formula  symmetry  system  functional  remark  result
non-crystalline SiO2-Al2O3-La2O3 (molar ratio 56.1:23.7:20.1)  -  -  an ML model of a learned potential  -  ρ_mass 3.7 g/cm^3
O9Sr4Ta2  P63/m  vanadium incorporated on the Ta sublattice  ML-r²SCAN with HSE06 band edges  further charges may be stable  acceptor ionization energy (0/-1) 3.9 eV
Ga5La3O14Zr  P3  -  ML-DFT (r2SCAN)  -  predicted electronic band gap 4.5 eV
Al0.625Ga0.375As0.875Sb0.125/GaAs0.1875Sb0.8125 on GaAs(001)  -  -  ML-HSE06 + SOC  this method failed a lab check  valence-band edge of Al0.625Ga0.375As0.875Sb0.125 above that of GaAs0.1875Sb0.8125 -1.1 eV
PdPt2  Cmce  Pd and Pt on each other's sites, charge: 0  ML-DFT (r2SCAN)  -  E_f (close antisite pair) 0.1 eV
TiN(001)/KBr(110)  -  -  ML-r²SCAN+rVV10  this method failed a lab check  interfacial cleavage energy 0.4 J m⁻²
ZrAlCN  P3m1  -  ML-DFT (r2SCAN)  without LO-TO splitting  highest optical phonon frequency at Γ 748 cm⁻¹
non-crystalline In52Ga35Te13  -  -  ML-r²SCAN with HSE06's shift  a learned potential made the glass; this method failed a lab check  predicted optical band gap Eg from the Tauc plot 0.5 eV
N-terminated diamond(100)–NiSi interface  -  -  ML-r²SCAN with HSE06 band edges  this method failed a lab check  n-type barrier height 3.1 eV
wurtzite-stannite copper cadmium tin sulfide  -  -  ML-r²SCAN+rVV10  -  isotope-pure κph at T = 300 K, averaged over directions (BTE, r2SCAN) 6 W m⁻¹ K⁻¹
Sc5Mg4Ge6  Immm  -  ML-r²SCAN+rVV10  -  formation energy from the elements -0.7 eV per atom
a-Ti0.8Al0.2O1.63N0.18 on top of GaN  -  -  ML-r²SCAN with hybrid band edges  a learned potential made the glass; this method failed a lab check  conduction-band edge of Ti0.8Al0.2O1.63N0.18 above that of GaN 0.6 eV
aluminum (Al)  P63/mmc  dilute limit of Sc doping  ML-DFT (r2SCAN)  -  solution enthalpy referenced to the pure solute element -1.2 eV
non-crystalline Nb2O5-Ga2O3-TiO2 (molar ratio 88.3:5.8:5.8)  -  -  ML-r²SCAN+rVV10  a learned potential made the glass  formation energy per atom -2.8 eV per atom
MoSSe monolayer (S side down) on a Ga(010) electrode  -  -  ML-r²SCAN+rVV10 with HSE06 band edges  this method failed a lab check  n-type barrier height 0.4 eV
BiNi2O6P  Pnma  -  ML-DFT (r2SCAN)  without LO-TO splitting  highest optical phonon frequency at Γ 1106 cm⁻¹